Surrogate-model predictions

{"formula": "monoclinic HfO2", "sg": "P21/c", "case": "C on Hf's site next to F on O's site", "xc": "estimated hybrid DFT (HSE06)", "remark": "shallow levels aren't counted", "(+1/−1) transition level below the conduction band [eV]": 1.69}
{"formula": "4H-SiC", "case": "(Au_Si–V_Si) defect complex", "xc": "ML-hybrid DFT (HSE06)", "remark": "shallow levels aren't counted", "(−2/−3) triple acceptor level below the conduction band [eV]": 0.68}
{"formula": "wurtzite GaN", "case": "(Sn_Ga–Liᵢ) defect complex", "xc": "estimated hybrid DFT (HSE06)", "remark": "shallow levels aren't counted", "(+2/0) transition level below the conduction band [eV]": 0.16}